At the ML-HSE06+SOC level, the Zn0.3125Mg0.6875S0.875Se0.125/Zn0.5625Cd0.4375S0.5625Te0.4375 interface, strained to Zn0.3125Mg0.6875Se (001) (remark: this method failed a lab check) shows a ΔEc (Zn0.5625Cd0.4375S0.5625Te0.4375 relative to Zn0.3125Mg0.6875S0.875Se0.125) of -0.5 eV.
According to ML-HSE06+SOC, the Ge/HgMgS (Hg fraction 0.125) interface, strained to Si (001) (remark: this method failed a lab check) has a ΔEc (Hg0.125Mg0.875S relative to Ge) of -0.1 eV.
At the ML-HSE06+SOC level, the In0.625Al0.375As0.75P0.25/InP interface, strained to GaAs (001) (remark: this method failed a lab check) shows a ΔEc (InP relative to In0.625Al0.375As0.75P0.25) of -0.2 eV.
At the ML-HSE06+SOC level, Al0.5Ga0.5As/In0.6875Ga0.3125As0.75Sb0.25 on GaAs(110) (remark: this method failed a lab check) shows a ΔEc (In0.6875Ga0.3125As0.75Sb0.25 relative to Al0.5Ga0.5As) of -0.8 eV.
According to ML-HSE06+SOC, GaAs0.5Sb0.5/Al0.4375Ga0.5625Sb on InAs(001) (remark: this method failed a lab check) has a ΔEc (Al0.4375Ga0.5625Sb relative to GaAs0.5Sb0.5) of 0.8 eV.
At the ML-HSE06+SOC level, the ZnCdSe (Zn fraction 0.3125)/Hg0.1875Cd0.125Mg0.6875Se interface, strained to InP (001) (remark: this method failed a lab check) shows a ΔEc (Hg0.1875Cd0.125Mg0.6875Se relative to Zn0.3125Cd0.6875Se) of 0.3 eV.
According to ML-HSE06+SOC, the In0.0625Al0.8125Ga0.125As0.9375Sb0.0625/HgZnS (Hg fraction 0.375) interface, strained to GaAs (001) (remark: this method failed a lab check) has a ΔEc (Hg0.375Zn0.625S relative to In0.0625Al0.8125Ga0.125As0.9375Sb0.0625) of -0.8 eV.
At the ML-HSE06+SOC level, the GaP/In0.0625Ga0.9375As0.3125Sb0.6875 interface, strained to InP (001) (remark: this method failed a lab check) shows a ΔEc (In0.0625Ga0.9375As0.3125Sb0.6875 relative to GaP) of 0.2 eV.
At the ML-HSE06+SOC level, the CdSSe (Se fraction 0.375)/Cd0.6875Mg0.3125S0.625Se0.375 interface, strained to CdS (001) (remark: this method failed a lab check) shows a ΔEc (Cd0.6875Mg0.3125S0.625Se0.375 relative to CdS0.625Se0.375) of 0.4 eV.
According to ML-HSE06+SOC, the Ge/Si0.8125Ge0.125Sn0.0625 interface, strained to GaAs (001) (remark: this method failed a lab check) has a ΔEc (Si0.8125Ge0.125Sn0.0625 relative to Ge) of -0.5 eV.
According to ML-HSE06+SOC, AlAs0.875Sb0.125/In0.25Al0.75As0.3125P0.6875 on GaAs0.8125P0.1875(001) (remark: this method failed a lab check) has a ΔEc (In0.25Al0.75As0.3125P0.6875 relative to AlAs0.875Sb0.125) of 0.0 eV.
According to ML-HSE06+SOC, the In0.9375Ga0.0625As0.9375Sb0.0625/In0.6875Al0.3125As0.25Sb0.75 interface, strained to GaSb (110) (remark: this method failed a lab check) has a ΔEc (In0.6875Al0.3125As0.25Sb0.75 relative to In0.9375Ga0.0625As0.9375Sb0.0625) of 0.9 eV.